Approximate values from a learned model for real and hypothetical materials:

With ML-DFT-r2SCAN, we obtain for In₄GaSn₄ in P2/m a spectral reflectance R(λ) at 450 nm of 87.1 %.
Calculations on In₂P₄SeS₁₂ in Cc with ML-DFT-r2SCAN yield a maximum shear piezoelectric coefficient d of 12.3 pC/N.